Surrogate-model predictions

{"formula": "rhombohedral LaAlO3", "case": "Br(i)(-1)", "xc": "ML-estimated r2SCAN", "energy barrier for diffusion (excluding formation) [eV]": 1.22}
{"formula": "GaSb", "case": "+2 state of the Sn_Ga–V_Ga complex, zinc-blende", "xc": "estimated r2SCAN", "migration enthalpy [eV]": 1.85}
{"formula": "corundum (Al2O3)", "case": "vanadium interstitial defect adjacent to a H interstitial defect", "xc": "ML-estimated hybrid DFT (HSE06)", "remark": "shallow levels aren't counted", "E(3+/2+) - E_VBM [eV]": 3.4}
{"formula": "fluorite CaF2", "case": "Cd_Ca substitution paired with a Cr_i interstitial", "xc": "ML-predicted HSE06", "remark": "shallow levels aren't counted", "transition level above valence band (+2/+1) [eV]": 4.15}
{"formula": "crystalline InGaZnO4, with Ga and Zn ordered in rows", "case": "nearest-neighbour pair of one Hf atom in place of a host Zn atom and a single Ga vacancy", "xc": "ML-HSE06", "binding energy (positive if they attract) (Hf_Zn(+2) + v_Ga(-2) → Hf_Zn–v_Ga(0)) [eV]": 1.93}
{"formula": "argutite (GeO2)", "case": "nearest-neighbour configuration of N at an interstitial site and Mg occupying one Ge site", "xc": "ML-estimated HSE06", "binding energy (positive if they attract) (Fermi level at mid-gap) [eV]": 1.68}
{"formula": "4H-SiC", "case": "Si at an interstitial site paired with the Ru-on-Si substitution at nearest-neighbour distance", "xc": "ML-predicted HSE06", "neutral binding energy [eV]": 2.97}
{"formula": "zinc-blende BAs", "case": "Al_B-Be_i complex", "xc": "ML-predicted HSE06", "complex binding energy with E_F at the valence band's top [eV]": 0.06}
{"formula": "TiO2", "sg": "I41/amd", "case": "Y migration by the vacancy mechanism, anatase, on Ti's site, paired with a vacancy of Ti, charge -5", "xc": "surrogate r2SCAN", "migration barrier [eV]": 2.23}
{"formula": "α-quartz SiO2", "case": "Hf_Si-K_Si pair", "xc": "estimated HSE06", "binding energy when E_F lies at mid-gap [eV]": 0.43}
{"formula": "bixbyite Sc2O3", "case": "Ga on Sc's site next to I on O's site", "xc": "ML-HSE06", "remark": "shallow levels aren't counted", "E(+3/+1) − E_VBM [eV]": 0.69}
{"formula": "zinc-blende GaP", "case": "Cl at an interstitial site paired with the Na-on-Ga substitution at nearest-neighbour distance", "xc": "ML-predicted HSE06", "binding energy when E_F lies at the valence band's top [eV]": 1.08}
{"formula": "SrTiO3", "sg": "I4/mcm", "case": "interstitial nickel diffusion, tetragonal, charge +2", "xc": "estimated r2SCAN", "migration barrier [eV]": 1.99}
{"formula": "hexagonal BN", "case": "antimony atom occupying a boron site paired with tin at a boron site", "xc": "estimated HSE06", "remark": "shallow levels aren't counted", "0/-1 thermodynamic level (from VBM) [eV]": 3.43}
{"formula": "rutile SnO2", "case": "S(O) diffusing via V(O), q = 0", "xc": "estimated r2SCAN", "diffusion barrier [eV]": 3.11}
{"formula": "ZrO2", "sg": "P21/c", "case": "I migration by the interstitial mechanism, monoclinic, charge -1", "xc": "surrogate r2SCAN", "migration enthalpy [eV]": 1.8}
{"formula": "beta-Si3N4", "case": "O on N's site next to Re on Si's site", "xc": "estimated HSE06", "remark": "shallow levels aren't counted", "(+2/+1) level measured from the valence band maximum [eV]": 1.68}
{"formula": "zinc-blende SiGe", "sg": "F-43m", "case": "vanadium (V, which isn't a vacancy) on Ge's site next to interstitial Ge, an ordered alloy", "xc": "ML-estimated HSE06", "remark": "shallow levels aren't counted", "ε(+1/0) − E_v [eV]": 0.66}
{"formula": "diamond", "case": "1NN complex of substitutional Mo on the C site with one Ag atom in place of a host C atom", "xc": "surrogate HSE06", "remark": "shallow levels aren't counted", "energy of the -1/-2 transition above the valence band top [eV]": 4.4}
{"formula": "wurtzite GaN", "sg": "P63mc", "case": "Lu at a Ga site paired with a Be atom at an interstitial site", "xc": "ML-predicted HSE06", "binding energy for E_F pinned at mid-gap [eV]": 0.36}
{"formula": "bixbyite In2O3", "case": "Cl_i defect with a single Hf atom replacing In as its nearest neighbour", "xc": "estimated HSE06", "binding energy with the Fermi level at the conduction band's bottom [eV]": -0.2}
{"formula": "bulk 2H-MoS2", "case": "Ru atom at an interstitial site with charge +4", "xc": "ML-HSE06", "migration barrier [eV]": 1.43}
{"formula": "monoclinic HfO2", "sg": "P21/c", "case": "Li on Hf's site next to interstitial H", "xc": "surrogate HSE06", "binding energy with the Fermi level at the conduction band's bottom [eV]": -0.28}
{"formula": "Si", "sg": "Fd-3m", "case": "Nb on Si moving with a neighbouring V_Si carrying total charge -1, diamond-cubic", "xc": "ML-predicted r2SCAN", "migration barrier [eV]": 2.05}